Approximate values from a learned model for real and hypothetical materials (not calculations).

We ran ML-r2SCAN+rVV10 on C7H10BrClO4S (P-1) and found that its electron effective mass m* is 6.2 m₀.
When BaAg$_{2}$SiTe$_{3}$S (#8) is calculated with ML-r2SCAN+rVV10, the electron effective mass m* is 0.32 m₀.
When Cs$_{2}$TeOAs$_{2}$ (#72) is calculated with ML-r2SCAN+rVV10, the electron effective mass m* is 0.57 m₀.
We ran ML-r2SCAN+rVV10 on NpO$_{2}$(CO$_{3}$) (#44) and found that its electron effective mass m* is 8.6 m₀.